formula	space group	theory	result
Fe3Nd4O8	I4/mmm	ML-r²SCAN+U	electron mass (in the ab plane) 0.85 m_e
Zr2PdPtS8	Fdd2	ML-r²SCAN+rVV10	elastic constant (C44) 14.6 GPa
C2H30MgO18Te2	R-3	ML-r²SCAN+rVV10	cohesive energy 3.75 eV/atom
Rh2Ba6P	C2/m	ML-r²SCAN+rVV10	bulk over shear modulus 2.42